Machine-learning estimates, not calculations

## ferroelectric orthorhombic HfO2, Lu–W defect pair (LuHf–WHf)
ML-predicted HSE06 results
pair binding energy for (Lu_Hf-W_Hf) (q = 0) from Lu_Hf (q = -1) + W_Hf (q = +1) (positive = bound): 0.29 eV